Within ML-r2SCAN meta-GGA, a-ZrO2 with a NbTi overlayer (remark: a learned potential made the glass) is found to have a unrelaxed work of separation of 4.15 J/m².
Within ML-r2SCAN+rVV10 on a learned potential's paths, Zr diffusion via vacancies in Zr5S4 in I4/m (path: the easiest) is found to have a migration barrier of 1.77 eV.
Within an ML model of the study of adsorption in HSE06 (starting from r2SCAN's structures), the (10-13) surface of LaAl2Sn2 in P-3m1 is found to have an adsorption energy of H2O by HSE06 of -0.71 eV.
F at the Se position in BaSe in Fm-3m was studied in ML-r2SCAN+rVV10 with HSE06 band edges (remark: further charges may be stable), where its transition level above valence band (+1/0) equals 2.75 eV.
amorphous Ta52Y24Ti18Si6 oxide was studied in ML-r2SCAN+rVV10 (remark: a learned potential made the glass), where its Young's modulus equals 100 GPa.
Ni and Pd on each other's sites in MgNiPdSn in F-43m (charge: 0) was studied in ML-r2SCAN meta-GGA, where its energy to exchange two nearby atoms equals 0.22 eV.
Within ML-r2SCAN meta-GGA, the amorphous SiO2/HfO2 interface modified by an oxide layer of 50 at.% Be and 50 at.% Tm on a cation basis (remark: a learned potential made the glass; this method failed a lab check; the HfO2 is largely crystalline) is found to have a threshold shift of -0.133 V.
The (20-1) surface of Y4Sc2O in P21/m was studied in ML-r2SCAN+rVV10, where its surface energy equals 1.16 J/m².
Within ML-r2SCAN with HSE06 band edges, Zn at the Sc position in ScGaAl2S6 in C2/c (optimal growth conditions for forming the defect) (remark: further charges may be stable) is found to have a formation energy with Fermi level in mid gap of 0.80 eV.
Within ML-r2SCAN+rVV10, MnCoPtSn in P-421c is found to have a bulk modulus of 166 GPa.
amorphous SiLuOxNy (Si:Lu = 80:20, O:N = 75:25) was studied in ML-r2SCAN with HSE06's shift (remark: a learned potential made the glass; this method failed a lab check), where its predicted Tauc gap equals 5.29 eV.
Within ML-r2SCAN meta-GGA, BaCa2Lu2IrO9 in Pn-3m (remark: without LO-TO splitting) is found to have a highest zone-center phonon frequency of 784 cm⁻¹.
KNa11Cu6H36 in P3 was studied in ML-r2SCAN meta-GGA, where its bulk modulus equals 28.2 GPa.
Co alloyed with Sn (T = 700 K) was studied in ML-r2SCAN meta-GGA, where its free energy of segregation to grain boundaries equals -0.64 eV.
Within ML-r2SCAN meta-GGA, a Zr2AgCo3(21-31) slab in R-3m is found to have a surface energy of 1.98 J/m².
UOCl4 in I4/m was studied in ML-r2SCAN+rVV10, where its formation energy equals -2.15 eV per atom.